Machine-learning estimates, not calculations

ML-predicted hybrid DFT (HSE06) predicts that a nearest-neighbor Na(i)–Sc(Al) pair in wurtzite AlN [No. 186] has an E_bind ((Sc(Al)-Na(i))^• formed from Sc(Al)^× + Na(i)^•, isolated defects minus complex) of 0.17 eV.